compound & symmetry & method & mean of the two principal surface stresses (tension positive) [N/m] \\
\hline
(110)-oriented Lu3MgC surface & Pm-3m & ML-r2SCAN meta-GGA & 1.02 \\